Estimated by a model fitted to DFT

Compound  Functional  Remark  Result
Pt(001) on ThO2(111) (fluorite structure)  estimated r2SCAN+rVV10  this method failed a lab check: a work of adhesion's change between two substrates  interfacial cleavage energy 1.5 J m-2
rhombohedral MgAl₂Se₄ (0001) on top of orthorhombic SrIn₂O₄ (001)  estimated r2SCAN+rVV10  -  work of separation (WoS) 0.4 J m-2
hexagonal Nb₄AlC₃ (0001) on top of hexagonal GaN (101̄0)  estimated r2SCAN+rVV10  this method failed a lab check: work of separation  work of separation (WoS) 3.6 J m-2
P4/mbm Ta3B2(100) on P63/mmc Ti2InN(0001)  estimated r2SCAN+rVV10  -  work of separation (WoS) 4.8 J m-2
tetragonal MnIr (110) on top of tetragonal W₅Si₃ (100)  estimated r2SCAN+rVV10  -  work of separation (WoS) 3.5 J m-2
cubic LaPt₂ (111) on top of orthorhombic SnWO₄ (010)  estimated r2SCAN+rVV10  this method failed a lab check: work of separation  work of separation (WoS) 3.2 J m-2
cubic ScAl₃ (111) on top of cubic ZnGa₂O₄ (111)  estimated r2SCAN+rVV10  this method failed a lab check: work of separation  work of separation (WoS) 2.8 J m-2
cubic Sc₃InN (100) on top of orthorhombic Ca₂Sn (100)  estimated r2SCAN+rVV10  this method failed a lab check: work of separation  work of separation (WoS) 1.4 J m-2
cubic ScPt (110) on top of rhombohedral Ni₃Se₂ (101̄1)  estimated r2SCAN+rVV10  -  work of separation (WoS) 1.9 J m-2
Im-3m W(110) on Pm-3m CsHgF3(110)  estimated r2SCAN+rVV10  this method failed a lab check: work of separation  work of separation (WoS) 2.6 J m-2